Estimated by a model fitted to DFT

YZn(100) deposited on Ra(110) / estimated r²SCAN+rVV10 / work of separation 1.42 J/m^2
F-43m InP(110) on Pnma SrZrO3(001) / estimated r²SCAN+rVV10 / work of separation 1.25 J/m^2
MnGa(001) deposited on Ni2In3(01-11) / estimated r²SCAN+rVV10 / work of separation 2.63 J/m^2
SrRuO3(100) deposited on Al(100) / estimated r²SCAN+rVV10 / work of separation 2.29 J/m^2
Zn(0001) deposited on Nd2O3(0001) / estimated r²SCAN+rVV10 (remark: this method failed a lab check: work of separation) / work of separation 0.67 J/m^2
BiTi8O7(010) deposited on LaZn5(10-10) / estimated r²SCAN+rVV10 / work of separation 1.65 J/m^2
SrNb2O6(011) deposited on SrS2(100) / estimated r²SCAN+rVV10 / work of separation 0.91 J/m^2
Fm-3m Ag(110) on Ibam Ba2ZnSb2(110) / estimated r²SCAN+rVV10 (remark: this method failed a lab check: work of separation) / work of separation 1.12 J/m^2
Pm-3m TmAu(110) on P4/mmm TaRu(110) / estimated r²SCAN+rVV10 / work of separation 3.39 J/m^2
Li2S(110) deposited on PbI2(0001) [4H polytype] / estimated r²SCAN+rVV10 / work of separation 0.21 J/m^2
TiN(100) deposited on CoF2(110) / estimated r²SCAN+rVV10 (remark: this method failed a lab check: work of separation) / work of separation 1.35 J/m^2
Ga(111) deposited on K2Se3(100) / estimated r²SCAN+rVV10 (remark: this method failed a lab check: work of separation) / work of separation 0.94 J/m^2
Cs(100) deposited on HfC(100) / estimated r²SCAN+rVV10 / work of separation 0.53 J/m^2
HfO2(001) (Pbca) deposited on KCl(100) / estimated r²SCAN+rVV10 / work of separation 0.6 J/m^2
Bi12SiO20(110) deposited on BaSnF6(01-12) / estimated r²SCAN+rVV10 / work of separation 0.51 J/m^2
Im-3m Nb(110) on P4/mmm FePd(001) / estimated r²SCAN+rVV10 / work of separation 4.69 J/m^2